A machine-learned model estimated all of the following values to approximate the stated functional; they are not calculations or measurements. Some random noise has been added.

For Be at a site normally held by Ge at the Ge(111) face beneath a layer of WNi4 (remark: an idealized interface), we find the surrogate DFT-r2SCAN minimum segregation energy (interface minus semiconductor interior, at the most favourable site) to be -0.88 eV.
The surrogate DFT-r2SCAN functional places the interfacial segregation energy for interstitial Mo located at the Si(111)/ScSi boundary (remark: an idealized interface) at -1.94 eV.
With exchange and correlation described by surrogate DFT-r2SCAN, the minimum segregation energy (interface minus semiconductor interior, at the most favourable site) for interstitial Ta located at the SiGe(001)/Sb boundary (remark: an idealized interface) is -1.6 eV.
With exchange and correlation described by surrogate DFT-r2SCAN, the interfacial segregation energy (energy at the preferred interface site, taking the semiconductor interior as zero) for the Al (fcc)/Ge(111) heterointerface hosting interstitial S (remark: an idealized interface) is about -2.72 eV.
For a vacancy decorated with one Si and three Bi on adjacent substitutional sites in germanium, the total association energy (energy released when the vacancy and all dopants come together, all species neutral) expected from surrogate DFT-HSE06 is 4.8 eV.
System: Al_Si–W_i in Si; functional: surrogate DFT-HSE06; pairing energy (positive if bound) for neutral pair from neutral constituents: 1.43 eV.
The short answer is that the surrogate DFT-HSE06 association energy for neutral defects (positive = bound) for an antimony–antimony defect pair (Sb_{O}–Sb_{O}) in MgO is about 2.5 eV.
Going by surrogate DFT-r2SCAN, the interface segregation energy (referenced to the dopant inside the semiconductor, negative if the best interface site attracts it) for an interstitial C atom at the interface that Ge(110) forms with Ni3Ge (Cu3Au type) (remark: an idealized interface) should be about -2.31 eV.
Checked the surrogate DFT-r2SCAN relaxed separation energy per unit area for Be(0001) on YB2(10-11) with H at a coverage of 0.44 ML trapped beneath the film (remark: not checked against measurements) and got 0.5 J m-2.
The binding energy Eb (isolated defects minus complex) for neutral defects for a nearest-neighbor V_{In}–Au_{Ga} pair in CuAu-type In0.5Ga0.5As (an ordered alloy), according to surrogate DFT-HSE06, is about -0.05 eV.
Estimated segregation energy (final minus initial energy as the dopant leaves the semiconductor interior for the best interface site) for B at an interstitial site where Co meets Si(001) (remark: an idealized interface) (surrogate DFT-r2SCAN): -4.00 eV.
The entry for an interface holding C at a dose of 2.1e14 cm^-2 between TiN(001) and TiSi(210) (remark: not checked against measurements) records the surrogate DFT-r2SCAN relaxed adhesion energy (work per area to split the interface, minimized over which surface keeps the impurity) as 1.3 J m-2.
